Estimates for ideal, clean interfaces

tetragonal TaNi2 (110) with a cubic TaN (100) overlayer | ML-r2SCAN+rVV10 | work of separation: 3.17 J/m²
Pm-3m TiIr3(110) on Pnma CoB(210) | ML-r2SCAN+rVV10 | work of separation: 4.69 J/m²
tetragonal Ta2B (211) with a hexagonal LaGa2 (10-12) overlayer | ML-r2SCAN+rVV10 | work of separation: 2.9 J/m²
R-3m KSmS2(0001) on Fm-3m K2PtCl6(100) | ML-r2SCAN+rVV10 | work of separation: 0.58 J/m²
cubic Cs (110) with a cubic LaPd3 (111) overlayer | ML-r2SCAN+rVV10 | work of separation: 0.84 J/m²
Fm-3m NaBr(100) on P212121 KAs(001) | ML-r2SCAN+rVV10 | work of separation: 0.28 J/m²
orthorhombic NiSi (001) with a cubic Mo3Si (100) overlayer | ML-r2SCAN+rVV10 | work of separation: 4.38 J/m²
Ag (001)/Sc-terminated ScB2 (0001) stack | ML-r2SCAN+rVV10 (remark: this method has passed no lab check, and failed one on pairs that react) | work of separation: 2.84 J/m²
cubic CoSi (100) with a tetragonal TiAl3 (001) overlayer | ML-r2SCAN+rVV10 | work of separation: 3.57 J/m²
hexagonal LaGa2 (0001) with an orthorhombic Zr2Se (010) overlayer | ML-r2SCAN+rVV10 | work of separation: 2.48 J/m²
monoclinic Sr2Ru3O10 (100) with a cubic RhSi (111) overlayer | ML-r2SCAN+rVV10 | work of separation: 2.01 J/m²
orthorhombic Pb2OClF (001) with a rhombohedral PdCoO2 (01-12) overlayer | ML-r2SCAN+rVV10 (remark: this method failed a lab check: work of separation) | work of separation: 0.94 J/m²
hexagonal TaSi2 (0001) with a hexagonal V2AlC (0001) overlayer | ML-r2SCAN+rVV10 | work of separation: 5.96 J/m²
monoclinic SrBi2O4 (100) with a tetragonal MoSi2 (001) overlayer | ML-r2SCAN+rVV10 (remark: this method failed a lab check: work of separation) | work of separation: 0.4 J/m²
cubic ScNi2 (100) with an orthorhombic NiGe (001) overlayer | ML-r2SCAN+rVV10 | work of separation: 3.44 J/m²
cubic NbN (100) with a cubic Ti3InN (100) overlayer | ML-r2SCAN+rVV10 | work of separation: 2.95 J/m²
Ag (001)/W5Si3 (101) stack | ML-r2SCAN+rVV10 (remark: this method has passed no lab check, and failed one on pairs that react) | work of separation: 2.5 J/m²
P4/nmm Bi2OS2(001) on Cmc21 BaMgF4(010) | ML-r2SCAN+rVV10 | work of separation: 0.51 J/m²
cubic Pd (110) with a tetragonal TiGa3 (001) overlayer | ML-r2SCAN+rVV10 | work of separation: 4.41 J/m²
La (001)/LaScO3 (010) stack | ML-r2SCAN+rVV10 (remark: this method failed a lab check: a work of adhesion's change between two substrates) | work of separation: 2.07 J/m²
Cmc21 Cs2S3(010) on F-43m ZnSe(100) | ML-r2SCAN+rVV10 | work of separation: 0.58 J/m²
cubic ZnSe (110) with a tetragonal Ta5Si3 (110) overlayer | ML-r2SCAN+rVV10 (remark: this method failed a lab check: work of separation) | work of separation: 1.99 J/m²
Fm-3m Co(100) on P-1 Bi4O7(010) | ML-r2SCAN+rVV10 (remark: this method failed a lab check: work of separation) | work of separation: 1.24 J/m²
tetragonal IrO2 (101) with a hexagonal CoSn (0001) overlayer | ML-r2SCAN+rVV10 | work of separation: 3.02 J/m²